Learned estimates of DFT results for materials that may not exist (not calculations).

Crystal	Symmetry	Case	Theory	Remark	Result
ScZr2Mn	I4/mmm	-	ML-r²SCAN	-	ΔE_f 0.00 eV/atom
orthorhombic Ti3B4(001) deposited on cubic NdB6(111)	-	-	ML-r2SCAN+rVV10	this method failed a lab check	work of interfacial separation 2.69 J/m²
Al3O3P	R-3m	-	ML-r²SCAN	without LO-TO splitting	maximum zone-center phonon frequency (no LO-TO splitting) 805 cm-1
Fe2Ga2O5	P-1	-	ML-r2SCAN+U	-	m_h* 14.7 m_0
non-crystalline Zn24.2Si5.6W5.2Ge4.8O60.3	-	-	ML-r2SCAN+rVV10	a learned potential made the glass	elastic modulus (E) 74 GPa
cubic BaZrO3(100)/tetragonal Ga2AsP(100) [zincblende (110)] heterojunction	-	-	ML-r2SCAN+rVV10 with HSE06 band edges	-	valence band discontinuity ΔE_v (positive if higher in BaZrO3) -2.34 eV
LaCuTeS	P2_1/c	N at the Te position, growth conditions most conducive to defect formation	ML-r2SCAN with HSE06 band edges	further charges may be stable	midgap formation energy 3.15 eV
Ba3Sr2La3Cu4Ag4	R3	-	ML-r2SCAN+rVV10	-	bulk elastic modulus 28.3 GPa